Estimated by a model fitted to DFT

## CuTe(001) on NdMg2(100)
surrogate r²SCAN+rVV10 results
W_sep: 1.5 J/m2